Estimates from a network trained on simulations for known or invented materials (not simulated directly):

NbVW2 in Immm by ML-r²SCAN → ΔE<sub>f</sub> -0.02 eV per atom
PdGaSn<sub>5</sub> in Cm, no. 8 by ML-r²SCAN → ΔE<sub>f</sub> -0.03 eV per atom
Au2HfZr in P4mm by ML-r²SCAN → ΔE<sub>f</sub> -0.57 eV per atom
Sr<sub>2</sub>MgZn<sub>2</sub>O<sub>5</sub> in Pm, no. 6 by ML-r2SCAN+U → ΔE<sub>f</sub> -2.45 eV per atom
Sr3Ir2In in P4/mmm by ML-r²SCAN → ΔE<sub>f</sub> -0.19 eV per atom
Nb<sub>2</sub>GaSe in C2/m, no. 12 by ML-r²SCAN → ΔE<sub>f</sub> -0.54 eV per atom
Na<sub>5</sub>Co<sub>3</sub>Fe<sub>2</sub>N<sub>5</sub> in Pmn2<sub>1</sub>, no. 31 by ML-DFT-LDA → ΔE<sub>f</sub> -0.21 eV per atom
Ba<sub>2</sub>PbSnTe<sub>4</sub> in I-42m, no. 121 by ML-r2SCAN+rVV10 → ΔE<sub>f</sub> -1.17 eV per atom